Estimates, from a fitted model

# ML-estimated thermal conductivity [W/(m K)]; ML-estimated Debye temperature Θ_D [K]
HfInP3O11 = 3.21 430
ZrS0.02Te0.98 = 4.01 312
Ni2Te3 = 19.9 232
BaV2GeSe8 = 0.66 180
CoBr3 (cobalt(III) bromide) = 1.28 147
CsEr6NCl12 = 0.70 192
Ca2H4SeI2O12 = 1.05 303
CeOs4Ge12 = 2.85 340
CeFe3.4Ru0.6P12 = 12.3 650
SrSeS3 = 1.00 241
CsLaIn6Se11 = 0.59 177
K4BaNb2Te8 = 0.61 131
MnGeTe3 = 1.20 177
TbTlO3 = 3.08 317
DyIr2P2 = 13.2 282
SnCO4 = 10.4 415
ZnP = 3.11 380
EuMn5P3 = 3.50 385
Sr3Al2Sb4 = 1.52 223
Tm3Al5O12 (thulium aluminum garnet) = 8.9 636
SCl6 (sulfur hexachloride) = 1.16 154
Pr3Fe5S12 = 2.20 293
ZnS0.43Se0.57 = 7.9 296
KSrBr3 = 0.88 160
Sc1.5Y0.5O3 = 6.9 627
Cs4Ga14H14S11 = 2.02 211
Ba3Al2O6 = 1.98 351
CaMnNi4 = 24.3 371
ScNiP = 6.8 532
K3La2(BO3)3 = 1.89 349
Al2CrAgSe5 = 0.87 213
TlFeW2O8 = 1.90 271